## amorphous Hf61Zr39 oxynitride with 50% N
ML-r2SCAN+rVV10 results
remark: a learned potential made the glass
density: 8.3 g/cm3

## a-Hf–Al–O–N (35.1 at.% Hf, 2.2 at.% Al, 40.7 at.% O and 21.9 at.% N)
ML-r2SCAN+rVV10 results
remark: a learned potential made the glass
density: 9.7 g/cm3

## a-K21.3Si16.3B5.9Al1.8O54.8
ML-r2SCAN+rVV10 results
remark: a learned potential made the glass
density: 2.3 g/cm3

## a-Al33.92Hf4.29Zr0.78O61.01
ML-r2SCAN+rVV10 results
remark: a learned potential made the glass
density: 4.2 g/cm3

## a-Al–P–Ca–O–N (19.4 at.% Al, 12.9 at.% P, 5.7 at.% Ca, 51.4 at.% O and 10.5 at.% N)
ML-r2SCAN+rVV10 results
remark: a learned potential made the glass
density: 2.9 g/cm3

## amorphous Ta75Zr16Nb9 oxide
ML-r2SCAN+rVV10 results
remark: a learned potential made the glass
density: 7.0 g/cm3

## a-GeAsSe (atomic ratio Ge:As:Se = 27:18:55)
ML-r2SCAN+rVV10 results
remark: a learned potential made the glass
density: 4.4 g/cm3

## a-SbTeSeS (atomic ratio Sb:Te:Se:S = 53:4:36:7)
ML-r2SCAN+rVV10 results
remark: a learned potential made the glass
density: 5.4 g/cm3

## a-GeTeSe (atomic ratio Ge:Te:Se = 35:45:20)
ML-r2SCAN+rVV10 results
remark: a learned potential made the glass
density: 5.1 g/cm3

## amorphous Mg11Se61S28
ML-r2SCAN+rVV10 results
remark: a learned potential made the glass
density: 3.5 g/cm3

## amorphous Si63Al20B17 oxide
ML-r2SCAN+rVV10 results
remark: a learned potential made the glass
density: 2.2 g/cm3

## a-Ti24.3Nb5.58Sc2.63Zr0.33O67.16
ML-r2SCAN+rVV10 results
remark: a learned potential made the glass
density: 4.1 g/cm3